Formula	Method	Remark	Valence offset (film less substrate) [eV]
MgAl2C2 (10-11) on a CoF2 (100) substrate	ML-r2SCAN+rVV10 with HSE06 band edges	-	2.52
BiTaO4 (010) on a hexagonal GaN (11-20) substrate	ML-r2SCAN+rVV10 with HSE06 band edges	-	-1.66
NaRhO2 (10-14) on a BaSnO3 (110) substrate, fit 2	ML-r2SCAN+rVV10 with HSE06 band edges	-	1.97
R-3m RbLaO2(0001) on Pbam PbZrO3(011)	ML-r2SCAN+rVV10 with HSE06 band edges	-	2.51
SiC (110) [F-43m] on a Bi2S3 (100) substrate	ML-r2SCAN+rVV10 with HSE06 band edges	-	0.12
Al4CO4 (010) on a 4H SiC (10-10) substrate	ML-r2SCAN+rVV10 with HSE06 band edges	-	-1.69
TiO2 (110) [P42/mnm] on a cubic CdSe (111)A substrate, fit 2	ML-r2SCAN+rVV10 with HSE06 band edges	-	-2.42
YInO3 (11-20) on a Si (100) substrate	ML-r2SCAN+rVV10 with HSE06 band edges	-	-2.89
AlGaAs2 (100) [zincblende (110)] on a Bi2O2Te (101) substrate	ML-r2SCAN+rVV10 with HSE06 band edges	-	0.02
P-1 HfZrO4(001) [baddeleyite (001)] on Immm Rb2PtS2(001)	ML-r2SCAN+rVV10 with HSE06 band edges	-	-4.64
F-43m ZnTe(110) on F-43m ScNiSb(100)	ML-r2SCAN+rVV10 with HSE06 band edges	-	-1.12
LaSeF (0001) on a SrZrN2 (10-14) substrate	ML-r2SCAN+rVV10 with HSE06 band edges	-	-0.84
Ca2PI (0001) on a HfS3 (001) substrate, fit 2	ML-r2SCAN+rVV10 with HSE06 band edges	-	0.96
YCrO3 (110) on a LiF (100) substrate, fit 2	ML-r2SCAN+rVV10 with HSE06 band edges	-	3.70
SrN2O6 (100) on a Sm2O2Se (01-11) substrate	ML-r2SCAN+rVV10 with HSE06 band edges	4f levels left out	-4.12
LiCl (100) on a Bi12SiO20 (110) substrate	ML-r2SCAN+rVV10 with HSE06 band edges	-	-0.91